| Formula | Space group | Case | Theory | Remark | Valence band maximum below the vacuum level [eV] |
|---|---|---|---|---|---|
| (001) SrFeAs₂O₇ surface | P2₁/c | from the bulk band edges | ML-r2SCAN+U | - | 5.51 |
| (100) Y₂Ba(SO₄)₂·6H₂O surface | P2₁/c | from the bulk band edges | ML-DFT-r2SCAN | - | 6.76 |
| (001) KGaH₄ surface | Cmcm | from the bulk band edges | ML-DFT-HSE06 | - | 7.15 |
| (001) NdBO₃ surface | P2₁/m | from the bulk band edges | ML-DFT-HSE06 | 4f levels left out | 6.66 |
| (107) Nd₂CuO₄ surface | I4/mmm | from the bulk band edges | ML-DFT-r2SCAN | 4f levels left out | 5.35 |
| (112̄0) ScVBr₂Cl₂ surface | R3c | from the bulk band edges | ML-DFT-HSE06 | - | 5.50 |
| SrFe4O7 | P63/m | (10-11) surface, from the bulk band edges | ML-r2SCAN+U | - | 5.46 |
| (100) Y₂CuFeO₆ surface | P2₁/c | from the bulk band edges | ML-DFT-HSE06 | - | 6.37 |
| Si2MoO6 | C2/c | (11-1) surface, from the bulk band edges | ML-r2SCAN+U | - | 6.97 |
| Tl2Cu(TeO4)2·6H2O | P21/c | (100) surface, from the bulk band edges | ML-DFT-r2SCAN | - | 5.84 |
| (011) La₄O₄S₃ surface | Amm2 | from the bulk band edges | ML-DFT-HSE06 | - | 5.30 |
| (001) MgZnSe₂ surface | P4̄m2 | from the bulk band edges | ML-DFT-HSE06 | - | 6.48 |
| (001) TbGeO₃Cl surface | C2/m | from the bulk band edges | ML-DFT-r2SCAN | 4f levels left out | 8.02 |
| BiZrSbO6 | P-31c | (10-12) surface, from the bulk band edges | ML-DFT-r2SCAN | - | 6.58 |
| YPdSbO6 | P-31c | (0001) surface, from the bulk band edges | ML-DFT-r2SCAN | - | 5.87 |